We used a machine-learned model to estimate what the named method would give for every value below; these are not calculations or measurements. Some random noise has been added.

Note that the estimated hybrid DFT (HSE06) binding energy of the complex (> 0 is attractive) for neutral defects for a Si_{Ge}-O_{Ge} pair in α-germanium is 0.9 eV.
Using estimated DFT (r2SCAN), we find that the solute segregation energy (energy with the dopant at its preferred interface site less that with it in the semiconductor) for one H atom in an interstitial position at the interface between ditantalum silicide and silicon(001) (remark: an idealized interface) is -1.3 eV.
Modelling the Fe interstitial paired with the Ru interstitial in cubic yttrium oxide with estimated hybrid DFT (HSE06), one finds that the complex binding energy (neutral pair from neutral constituents, > 0 is attractive) is 1.0 eV.
For the pair binding energy (neutral pair from neutral constituents, isolated defects minus complex) for the Au_{i}-Ta_{i} complex in 2H-molybdenum(IV) sulfide, the estimated hybrid DFT (HSE06) value is about 0.67 eV.
For the N-on-Si substitution at the junction of Rh3Se8 and silicon(001) (remark: an idealized interface), we find the estimated DFT (r2SCAN) dopant segregation energy to be about -2.2 eV.
The estimated r2SCAN+rVV10 result for the impurity-modified work of separation of the nickel monoaluminide (110)/Ta-terminated ditantalum boride (001) junction incorporating C at 0.42 monolayer coverage (remark: this method has passed no lab check, and failed one on pairs that react) is about 3.0 J/m2.
The binding energy (positive if they attract) (between neutral defects) obtained with estimated hybrid DFT (HSE06) for the Sb_{Ge}–Y_{Ge} pair in diamond-cubic germanium is 2.0 eV.
In estimated hybrid DFT (HSE06), the overall cluster binding energy (all species neutral, positive when more stable than the fully separated parts) associated with the PSbV cluster in diamond-cubic germanium (Fd3̄m) is 3.21 eV.
Here the trap binding energy (last interstitial only, all species neutral, positive if trapped) for the complex formed when the Cl_i defect joins a vacant site bordered by one Zn in substitutional positions in α-Ge is given by estimated hybrid DFT (HSE06) as about 3.16 eV.
Method: estimated hybrid DFT (HSE06); property: binding energy of the complex for neutral pair from neutral constituents (> 0 is attractive); structure: a complex of substitutional In on the Ga site and a Mn interstitial in wurtzite gallium mononitride; value: about 0.7 eV.
For a system consisting of a N–Ta defect pair (N$_\text{Se}$–Ta$_\text{Zn}$) in zinc-blende ZnSe, the estimated hybrid DFT (HSE06) pairing energy (neutral defects, isolated defects minus complex) is about 4.1 eV.
With the estimated r2SCAN+rVV10 functional, the interfacial work of separation (both surfaces relaxed, impurity retained by the one that binds it more strongly) for an overlayer of nickel monoaluminide (110) on N-terminated tungsten carbide-type tantalum nitride (10-12) with 13.2 atoms/nm² of C at the buried interface (remark: this method has passed no lab check, and failed one on pairs that react) works out to 1.32 J/m2.
The binding energy (positive if they attract) (between neutral defects) that estimated hybrid DFT (HSE06) assigns to P on S's site next to interstitial Li in 2H-MoS2 (P63/mmc) is about 1.4 eV.
In estimated DFT (r2SCAN), the work of separation associated with a layer of rhodium(111) on a substrate of corundum-type indium oxide (0001) with a sheet density of 8.9e14 F atoms per cm² sandwiched between them (remark: not checked against measurements) is 0.95 J/m2.
